Surrogate-model predictions

4H-SiC, (Ti$_{\mathrm{Si}}$ + Mn$_{\mathrm{i}}$) complex by ML-predicted HSE06 (remark: shallow levels aren't counted) -> charge-state transition level (3+/2+) referenced to the VBM 0.14 eV
baddeleyite (ZrO$_2$), (Ga$_{\mathrm{Zr}}$ + Cu$_{\mathrm{i}}$) complex by surrogate HSE06 (remark: shallow levels aren't counted) -> charge-state transition level (2+/+) referenced to the VBM 0.73 eV